# ML estimates for materials that may not exist

With ML-PBEsol, we obtain for Sr2HgPd2N (P63/mmc, hexagonal) a bulk resistivity at room temperature of 19.1 micro-ohm cm.

Calculations on SrPtSb (P-6m2, hexagonal) with ML-PBEsol with spin–orbit coupling yield a bulk resistivity at room temperature of 28.9 micro-ohm cm.